Estimates, from a fitted model

Each compound, then its ML-estimated atomic volume [Å³]
ZnH₆CO₆: 9.01
SrSbPd: 26.5
Ag₂MgSiO₄: 12.80
K2Ge4PdS4N4: 19.81
MnAsS: 17.96
Mg₄SiO₆: 9.93
H₈C₂SeS₂I₂N₄: 15.53
CrPt₂O: 12.86
Ba₂FeMn₂F₁₂: 14.05
Ba₅Fe₄Se₁₁: 28.3
H3C5NCl2: 13.17
YbGaRh: 18.24
In₀.₅₂Si₀.₄₈: 23.2
Cu₃AsO₄: 12.17
RbSbI₄O₁₂: 16.40
CuH6Ba4Te2O14 (P-1): 12.79